compound, space group, method, result
orthorhombic Cs2O9V2W, Pmmn, ML-DFT-r2SCAN, mh* 6.5 m0
Mg3B2N4, Ccce, ML-DFT-r2SCAN, mh* 1.51 m0
monoclinic BaCaGeSe4, Cm, ML-r2SCAN+rVV10, mh* 0.84 m0
trigonal AsBaCa2P, P3m1, ML-r2SCAN+rVV10, mh* 2.38 m0
triclinic Cu2Ge3Pb9S6Te9, P1, ML-r2SCAN+rVV10, mh* 0.51 m0
monoclinic AsGe2P3Zn2, C2, ML-r2SCAN+rVV10, mh* 0.36 m0
triclinic BeMg2Mo2O16V4, P1, ML-r2SCAN+U, mh* 9.4 m0
monoclinic KLuSe4Sn, P2_1, ML-r2SCAN+rVV10, mh* 0.82 m0
CaY6Lu2Si3O19, P1, ML-r2SCAN+rVV10, mh* 8.2 m0
monoclinic As2Ba6CsI7RhY, C2, ML-r2SCAN+rVV10, mh* 5.9 m0
KGaCr2O8, Pmc21, "ML-r2SCAN+rVV10, averaged at 300 K", average hole effective mass 5.4 m0
triclinic Ag3CuSe2, P1, ML-DFT-r2SCAN, mh* 0.70 m0
rhombohedral Al2Br8CsRb, R-3, ML-r2SCAN+rVV10, mh* 8.0 m0
monoclinic Au3La5Ra3S17V2, Pm, ML-r2SCAN+rVV10, mh* 1.96 m0
monoclinic Ca2O6SbTl, P2_1/c, "ML-r2SCAN, averaged at 300 K, over all directions", average hole effective mass 2.45 m0
rhombohedral ordered SrTe0.5S0.5, R-3m, ML-r2SCAN+rVV10, mh* 0.70 m0
triclinic Cl2P4S3, P-1, ML-r2SCAN+rVV10, mh* 3.00 m0
monoclinic AgCr4O14Tl3, C2/c, ML-DFT-r2SCAN, mh* 11.2 m0
monoclinic Ag3MnO6Sb, C2, ML-r2SCAN+U, mh* 2.59 m0
Ba2OBrF, C2/m, ML-r2SCAN+rVV10, mh* 11.3 m0
tetragonal Ca6N13P3Sn2Sr2, I4_1/amd, ML-DFT-r2SCAN, mh* 1.67 m0
Sn10H10Cl2N2O2, P21, ML-r2SCAN+rVV10, mh* 1.05 m0
rhombohedral Be4C6K6O19, R-3, ML-DFT-r2SCAN, mh* 30.5 m0
monoclinic CoCuF6Zn, C2/c, ML-r2SCAN+U, mh* 11.4 m0
monoclinic AgBr5CdRb2, C2/m, ML-r2SCAN+rVV10, mh* 1.33 m0
hexagonal InO3Tl, P6_3/mmc, "ML-r2SCAN+rVV10, averaged at 300 K", average hole effective mass 2.65 m0
triclinic CsDyGeI6, P-1, ML-r2SCAN+rVV10, mh* 3.4 m0
CdZnSb4, Pca21, ML-r2SCAN+rVV10, mh* 0.40 m0
Sm2Mg2CdSe5S, Fd-3m, ML-DFT-r2SCAN, mh* 0.91 m0
C10H14O3Se, P-1, ML-r2SCAN+rVV10, mh* 7.6 m0
monoclinic O12Rb2W3Zr, C2, ML-DFT-r2SCAN, mh* 4.2 m0
monoclinic Ga2HfN5Ta, Pc, ML-DFT-r2SCAN, mh* 1.20 m0